- two-layer HfTiTe₄ slab: ML-r²SCAN+rVV10 (remark: this method failed a lab check) work of separation 0.34 J/m²
- two-layer HfNCl slab: ML-r²SCAN+rVV10 (remark: this method failed a lab check) work of separation 0.25 J/m²
- two-layer Hg₃AsSe₄I slab: ML-r²SCAN+rVV10 (remark: this method failed a lab check) work of separation 0.31 J/m²
- two-layer MnCoTe₄ slab: ML-r²SCAN+rVV10 (remark: this method failed a lab check) work of separation 0.51 J/m²
- bilayer PdOS: ML-r²SCAN+rVV10 (remark: this method failed a lab check) work of separation 0.40 J/m²
- two-layer Th₂PdTe₄ slab: ML-r²SCAN+rVV10 (remark: this method failed a lab check) work of separation 0.33 J/m²
- two-layer HfSeS₄ slab: ML-r²SCAN+rVV10 (remark: this method failed a lab check) work of separation 0.26 J/m²
- two-layer V₂NiSe₄ slab: ML-r²SCAN+rVV10 (remark: this method failed a lab check) work of separation 0.38 J/m²
- two-layer TiSe slab: ML-r²SCAN+rVV10 (remark: this method failed a lab check) work of separation 0.44 J/m²
- bilayer LaGeI: ML-r²SCAN+rVV10 (remark: this method failed a lab check) work of separation 0.23 J/m²
- two-layer SbAsO₄ slab: ML-r²SCAN+rVV10 (remark: this method failed a lab check) work of separation 0.44 J/m²
- two-layer K₂As₄Se₃Cl₂ slab: ML-r²SCAN+rVV10 (remark: this method failed a lab check) work of separation 0.28 J/m²